Estimated by a model fitted to DFT

P63/mmc Ti(0001) on Im-3m Ta(111) by surrogate r²SCAN+rVV10 -> W_sep 4.8 J m-2
tetragonal Zr2Si (211) grown on cubic CsPbF3 (110) by surrogate r²SCAN+rVV10 (remark: this method failed a lab check: work of separation) -> W_sep 1.2 J m-2